ML estimates for known or invented materials (not first-principles results):

ML-DFT (r2SCAN) predicts that a neutral palladium vacancy defect in orthorhombic Cu₅Pd₂ (Cmmm) (Pd-rich chemical potentials) has a defect formation energy of 1.59 eV.